At the ML-r2SCAN with HSE06 band edges level, Cu on Sr's site in SrCu2S2 (P-3m1) (in the growth that favours it most) (remark: further charges may be stable) shows a formation energy with the Fermi level at midgap of 0.13 eV.
According to ML-r²SCAN, Y$_{5}$Zn$_{2}$ (C2/c) has a plasma energy of 1.47 eV.
At the ML-r²SCAN level, a (11-1) slab of Mg$_{2}$In$_{3}$Co$_{4}$Rh$_{3}$O$_{17}$ (P2$_{1}$/c) shows a specific surface energy of 1.57 J/m^2.
According to ML-r²SCAN, the calcium–strontium anti-site defect pair in SrCa$_{2}$LaV (P4/mmm) (charge: 0) has a ΔE for site exchange of a nearby atom pair of 0.05 eV.
At the ML model of a dielectric-dependent hybrid+SOC level, the interface of NaNb$_{0.25}$Sb$_{0.75}$O$_{3}$ with AgNbO$_{3}$ on a (001) NaSbO$_{3}$ substrate (remark: this method failed a lab check) shows a valence-band offset (NaNb$_{0.25}$Sb$_{0.75}$O$_{3}$ minus AgNbO$_{3}$) of -1.79 eV.
According to ML-r2SCAN+rVV10 with HSE06 band edges, monolayer TiS3 on Ta(100) (remark: this method failed a lab check) has an n-SBH of -0.03 eV.
At the ML-r2SCAN with HSE06 band edges level, a Nb dopant on a Zr site in zirconium tetrafluoride (P2$_{1}$/c) (remark: further charges may be stable) shows a transition level ε(+/0) measured from the VBM of 5.13 eV.
At the ML-r2SCAN+rVV10 level, RbCuInCl$_{6}$ (C2) shows an estimated band gap of 1.05 eV.
According to ML-r²SCAN, Fe$_{3}$Ag$_{2}$N (C2/c) has an estimated band gap of 0.00 eV.
At the ML-r2SCAN and r2SCAN+rVV10 level, Ga2Se5 (Cc) shows an ion-clamped dielectric constant of 7.93.
According to ML-r2SCAN+U, BiAl3Cr4O12 (Im-3) has an electron effective mass m* of 2.9 m0.
At the ML-r²SCAN level, Th6Ga2N (P4/mmm) shows an estimated band gap of 0.00 eV.
At the ML-r2SCAN+rVV10 level, amorphous Hf66Al26Sb8 oxide (remark: a learned potential made the glass) shows a formation energy per atom of -3.43 eV atom⁻¹.
At the ML-r2SCAN+U level, Ba$_{3}$Sc$_{2}$TiO$_{9}$ (P2$_{1}$) shows an electron effective mass m* of 3.0 m0.
At the ML-r²SCAN level, Be4AlVGaTc (C2/m) shows a formation enthalpy of -0.22 eV atom⁻¹.
At the ML-r²SCAN level, Ti$_{5}$Ir$_{7}$ (Cmmm) shows a bulk elastic modulus of 259 GPa.
According to ML-r2SCAN+U+rVV10, KNaTiCl$_{6}$ (P312) has an estimated band gap of 2.68 eV.
According to ML-r2SCAN+rVV10, K$_{8}$Zn$_{2}$In$_{5}$VTe$_{16}$ (I-4m2) has a G of 12.0 GPa.
At the ML-DD-RSH-CAM level, Ba on Nd's site in Ba4Nd2Cu6O13 (Fmmm) (remark: further charges may be stable; 4f levels left out) shows a transition level ε(0/-) measured from the VBM of 0.87 eV.
At the ML-r2SCAN+rVV10 with HSE06 band edges level, Fm-3m BaF2(110) on F-43m BP(110) shows a valence-band offset (BaF$_{2}$ minus BP) of -2.57 eV.
According to ML-r²SCAN, the TiSb/AlN (10-10) contact has an energy per unit interface area of 1.88 J/m^2.
According to ML-r²SCAN, LiCeB$_{10}$ (P-42$_{1}$m) has a bulk elastic modulus of 167 GPa.
At the ML-r²SCAN level, Co at infinite dilution in palladium (Fm-3m) shows a solution energy referenced to the solute's elemental chemical potential of -0.13 eV.
At the ML-HSE06 level, C$_{6}$H$_{8}$N$_{4}$ (Pna2$_{1}$) shows an ion-clamped dielectric constant of 2.74.